Machine-learning estimates, not calculations

LaZn(110)/AlP(100) interface by estimated r2SCAN+rVV10 (remark: this method failed a lab check: work of separation) => ideal work of separation (W$_{sep}$) 2.2 J/m2
Pm-3m LaPd3(100) on Fm-3m NiO(100) by estimated r2SCAN+rVV10 (remark: this method failed a lab check: work of separation) => ideal work of separation (W$_{sep}$) 1.69 J/m2
MgMoN$_{2}$(10$\bar{1}$0)/SrZnO$_{2}$(001) interface by estimated r2SCAN+rVV10 => ideal work of separation (W$_{sep}$) 1.15 J/m2
ScB$_{2}$(10$\bar{1}$1)/Nb(110) interface by estimated r2SCAN+rVV10 => ideal work of separation (W$_{sep}$) 4.07 J/m2